Estimates for ideal, clean interfaces

TaC(100) on CaTi2O4(001) was studied in estimated r2SCAN+rVV10, where its work of separation W_sep equals 1.72 J/m2.